ML-DFT-r2SCAN gives IrVP (Pnma) a bulk modulus B of 219 GPa.
ML-DFT-r2SCAN gives RbNbO3 (rubidium niobate) (Cc) a bulk modulus B of 75 GPa.
ML-DFT-r2SCAN predicts that VPaO5 (Pbcm) has a bulk modulus B of 157 GPa.
ML-DFT-r2SCAN gives Sr5Cr4W6O30 (R-3m) a bulk modulus B of 136 GPa.
ML-DFT-r2SCAN predicts that Cr2Sr3N6 (R-3c) has a bulk modulus B of 87 GPa.
ML-r²SCAN+U gives VNb6Rb2Te18 (P212121) a bulk modulus B of 21.4 GPa.
ML-DFT-r2SCAN predicts that V5Cr4Al (P4/mmm) has a bulk modulus B of 126 GPa.
ML-r²SCAN+rVV10 predicts that Be2GeS4 (P-42c) has a bulk modulus B of 69 GPa.
ML-DFT-r2SCAN gives Pr3Cu2Al3 (Cmcm) a bulk modulus B of 62 GPa.
ML-DFT-r2SCAN gives Fe25Y6S27 (P31) a bulk modulus B of 75 GPa.
ML-DFT-PBEsol predicts that Mo3Sn3Co6HfAs6O32 (P-1) has a bulk modulus B of 56 GPa.
ML-r²SCAN+rVV10 gives Ge4SbSe5 (Immm) a bulk modulus B of 59 GPa.
ML-DFT-r2SCAN predicts that Al3Pt4La2Sb (P-4m2) has a bulk modulus B of 123 GPa.
ML-DFT (LDA) gives low-temperature Ru2Ge3 a bulk modulus B of 192 GPa.
ML-r²SCAN+rVV10 predicts that InSbSeS2 (C2) has a bulk modulus B of 25.5 GPa.
ML-DFT-r2SCAN gives AlMg7Y6La6 (Cmmm) a bulk modulus B of 37.6 GPa.